Machine-learning estimates, not calculations

At the estimated HSE06 level, arsenic substituting for lanthanum paired with arsenic replacing an oxygen atom in hexagonal La2O3 shows a neutral complex dissociation energy of 1.68 eV. At the ML-HSE06 level, a missing O atom beside Ti in place of one In atom in InGaZnO4 (P2/m) (an ordered alloy) shows a binding energy, neutral complex from neutral partners of -0.25 eV. At the ML-HSE06 level, a complex of Cl in place of one S atom and a W_Mo substitution in bulk 2H-MoS2 shows a binding energy associated with Cl_S(0) + W_Mo(0) → Cl_S–W_Mo(0) of 0.06 eV. According to surrogate HSE06, Ag substituting for Sc immediately neighbouring W substituting for Sc in bixbyite Sc2O3 has a binding energy evaluated at the conduction band's bottom of -0.43 eV. According to ML-estimated HSE06, a single C interstitial directly beside interstitial Cu in monoclinic HfO2 (P21/c) has a binding energy (positive if they attract) (C_i(+2) + Cu_i(+1) → C_i–Cu_i(+3)) of 0.24 eV. At the estimated HSE06 level, substitutional Mo on the B site in the first coordination shell of the Hf-on-B substitution in h-BN shows a neutral complex dissociation energy of 1.72 eV. According to estimated HSE06, the first-neighbour pair formed by the La-on-Al substitution and Ta at a site normally held by Al in θ-Al2O3 has a pair binding energy for a Fermi level at the conduction band's bottom of 0.64 eV. At the ML-predicted HSE06 level, N on S's site next to Y on W's site in bulk 2H-WS2 shows a stabilization energy of the pair in N_S(-1) + Y_W(-1) → N_S–Y_W(-2) of -0.02 eV. According to ML-estimated HSE06, sulfur in place of one carbon atom beside fluorine replacing a carbon atom in 4H-SiC has a binding energy for all-neutral constituents of 1.71 eV. According to estimated HSE06, Hf on La's site next to Zn on La's site in rhombohedral LaAlO3 (R-3c) has a binding energy of the -2 complex of 0.59 eV. According to ML-HSE06, the Lu-on-Ga substitution with B on the Ga sublattice as its nearest neighbour in wurtzite GaN (P63mc) has a binding energy with pair and constituents neutral of 0.3 eV. At the ML-estimated HSE06 level, the Ag_Ga-Si_Ga complex in β-Ga2O3 shows a binding energy (positive if they attract) (Ag_Ga(-2) + Si_Ga(+1) → Ag_Ga–Si_Ga(-1)) of 0.98 eV. According to ML-HSE06, La on Si's site next to a vacancy of N in beta-Si3N4 (P63/m) has a binding energy (attraction positive) for La_Si(-1) + v_N(-1) → La_Si–v_N(-2) of 1.78 eV. According to ML-HSE06, a nearest-neighbor pair of a W_Ca substitution and manganese on the calcium site in CaF2 (Fm-3m) has a binding energy with pair and constituents neutral of 1 eV. According to ML-HSE06, Ge on Zn's site next to Sn on Zn's site in wurtzite ZnO has a binding energy when E_F lies at the conduction band's bottom of 0.27 eV. According to estimated HSE06, Na on Zr's site next to P on Zr's site in monoclinic ZrO2 has a fixed-charge binding energy (q = -4) of 0.13 eV. At the ML-estimated HSE06 level, an extra, interstitial H atom beside Al in place of one W atom in bulk 2H-WSe2 shows a neutral-state association energy of 1.74 eV. According to ML-HSE06, C at a site normally held by O immediately neighbouring Si substituting for Ge in tetragonal GeO2 has a binding energy of the -2 complex of -0.15 eV. According to estimated HSE06, substitutional I on the As sublattice next to a C atom at an interstitial site in c-BAs has a charge-neutral pair binding energy of 0.65 eV. At the ML-estimated HSE06 level, S on N's site next to W on Al's site in 2H-AlN shows a binding energy of the neutral pair of 1.89 eV. At the estimated HSE06 level, Ca occupying one Hf site immediately neighbouring the W-on-Hf substitution in HfZrO4 (Pc) (an ordered alloy) shows a defect-pair binding energy for Ca_Hf(0) + W_Hf(+2) → Ca_Hf–W_Hf(+2) of 0.33 eV. According to estimated HSE06, a S vacancy beside O replacing a S atom in zinc-blende ZnS has an energy gain upon O_S(0) + v_S(+2) → O_S–v_S(+2) of 0.21 eV. At the surrogate HSE06 level, the V_Si-K_i pair in α-quartz SiO2 shows a binding energy with pair and constituents neutral of 6.55 eV. According to ML-estimated HSE06, the 1NN complex of an interstitial Mn atom with an interstitial Na atom in bixbyite In2O3 has an energy gain upon Mn_i(+2) + Na_i(+1) → Mn_i–Na_i(+3) of -0.55 eV. According to estimated HSE06, a single Mg atom replacing Ga paired with Li substituting for Ga at nearest-neighbour distance in zinc-blende GaAs has a binding energy (positive if they attract) (Li_Ga(0) + Mg_Ga(-1) + h⁺ → Li_Ga–Mg_Ga(0)) of 0.28 eV. At the ML-estimated HSE06 level, a nearest-neighbor pair of a F_i interstitial and a Cl atom at an interstitial site in diamond cubic Si (Fd-3m) shows a binding energy of the complex formed via Cl_i(+1) + F_i(+1) → Cl_i–F_i(+2) of 0.17 eV. According to ML-predicted HSE06, Sc substituting for Zr paired with Mg on the Zr sublattice at nearest-neighbour distance in zircon, ZrSiO4 has an energy gain upon Mg_Zr(0) + Sc_Zr(0) → Mg_Zr–Sc_Zr(0) of 0.66 eV. According to estimated HSE06, the Al-on-Zn substitution as a nearest neighbour of substitutional Al on the Zn site in zinc-blende ZnTe has an association energy for Al_Zn(+1) + Al_Zn(+1) → Al_Zn–Al_Zn(+2) of -0.25 eV. According to estimated HSE06, a complex of a tantalum atom occupying a tin site and a Fe_i interstitial in litharge-type SnO has a charge-conserving binding energy for Ta_Sn(+1) + Fe_i(0) → Ta_Sn–Fe_i(+1) of 0.09 eV. According to ML-predicted HSE06, a Ca_Ti substitution next to a strontium interstitial in tetragonal SrTiO3 has an equilibrium binding energy at mid-gap of 0.32 eV. According to ML-estimated HSE06, Li on Mg's site next to interstitial Fe in B1 MgO has a binding energy in the neutral charge state of 5.35 eV. At the estimated HSE06 level, the O-on-Ge substitution paired with one Li atom in an interstitial position at nearest-neighbour distance in Ge-I shows a reaction energy gain for O_Ge(-1) + Li_i(+1) → O_Ge–Li_i(0) of 1.1 eV.